# Values estimated by a neural network for known or invented materials (not calculations)

When TiWC in Fdd2 is calculated with ML-DFT (r2SCAN), the estimated E$_{gap}$ is 0.00 eV.

We ran ML-DFT (r2SCAN) on CuNiAg4PdPt4 in C2/m and found that its estimated E$_{gap}$ is 0.00 eV.